Estimated by a model fitted to DFT

crystal, functional, interfacial work of separation [J/m^2]
R3m MoS2(0001) on a Fm-3m Xe(111) substrate, ML-estimated r²SCAN+rVV10, 0.15